Surrogate-model predictions

We ran ML-r²SCAN+rVV10 on Cmcm ScSi(001) on I4/mcm Ir3Si(110) and found that its separation work is 4.97 J/m².
When cubic AuZn (100) on cubic triiron aluminide (100) is calculated with ML-r²SCAN+rVV10, the separation work is 3.25 J/m².
When orthorhombic zirconium disilicide (001) on tetragonal tetrapalladium sulfide (110) is calculated with ML-r²SCAN+rVV10, the separation work is 4.11 J/m².
We ran ML-r²SCAN+rVV10 on tetragonal indium (001) on orthorhombic Ba2ZnAs2 (010) (remark: this method failed a lab check: work of separation) and found that its separation work is 0.84 J/m².